# Neural-network predictions for possibly hypothetical materials

crystal, space group, theory, remark, estimated bandgap [eV]
PbSnTeSe, P4/nmm, ML-HSE, -, 0.48
La2Pd6Si, P4/mmm, ML-HSE, -, 0.00
Sr5Li2Mg6S12, P63/m, ML-HSE, -, 3.89
BaV(PO4)2, P-1, ML-HSE, -, 2.92
Ge3TeO2, C2/m, ML-GW (G0W0 from HSE06), -, 1.07
Co4Mn3CrS8, P-4, ML-HSEsol, -, 1.53
Ba4Be6Ga2Te4Se9, P63/mcm, ML-HSE06 with spin-orbit coupling, -, 2.04
Ca3Hf2N2, P21/m, ML-HSE, -, 0.00
Mg8MnFe3H24, Pn-3m, ML-HSE, -, 2.48
YIn3Te6, R3, ML-HSE, -, 0.63
C16H18Cl2O2Ta, P21/m, ML-HSE, -, 2.16
Nb4H3Se8I4Br, P21, ML-GW (G0W0 from r2SCAN), -, 2.16
Mn7SnO12, Im-3, ML-HSE, -, 0.00
La2PrZnSiI2, C222, ML-HSE, 4f levels left out, 0.00
Y4HfZr7O22, R-3, ML-DD-RSH-CAM with spin-orbit coupling, -, 6.53
CaInMgNbO6, Cm, ML-HSE, -, 4.83
La2Pd2Si, Immm, ML-HSE, -, 0.00
KRbGeCl6, F-43m, ML-HSE, -, 3.33
La2AlWN5, P21/m, ML-HSE, -, 2.45
Ti4SnGe6TcF32, Cmme, ML-HSE, -, 2.79
Fr3CaCl5, I-43m, ML-HSE, -, 5.83
Sc3In2Ag6SbSe12, P-1, ML-HSE, -, 1.02
KTlAg2Te2, P-1, ML-DD-RSH-CAM with spin-orbit coupling, -, 1.40
BaEr2S4, Pnma, ML-GW (G0W0 from r2SCAN), 4f levels left out, 3.30